Machine-learning estimates, not calculations

{"compound": "ferroelectric orthorhombic hafnium dioxide", "system": "Ti_Hf-S_O complex", "method": "ML-estimated hybrid DFT (HSE06)", "remark": "shallow levels aren't counted", "trap level Et − Ev (-/2-) [eV]": 5.18}
{"compound": "4H-SiC", "space_group": "P63mc", "system": "Bi on C's site next to Sr on C's site", "method": "ML-predicted hybrid DFT (HSE06)", "remark": "shallow levels aren't counted", "trap level Et − Ev (3+/2+) [eV]": 0.65}